Estimated by a model fitted to DFT

Ba3Nb2O8(0001) grown on AcOBr(001)
functional: ML-estimated r²SCAN+rVV10
work of separation: 0.15 J/m²

LiPd(10-10) grown on hexagonal Co(10-11)
functional: ML-estimated r²SCAN+rVV10
work of separation: 3.33 J/m²

Sr3P2O8(0001) grown on Na2S(111)
functional: ML-estimated r²SCAN+rVV10
work of separation: 0.63 J/m²

TiAlN2(001) [rock salt (100)] grown on Zn2V2O7(021)
functional: ML-estimated r²SCAN+rVV10
remark: this method failed a lab check: work of separation
work of separation: 1.74 J/m²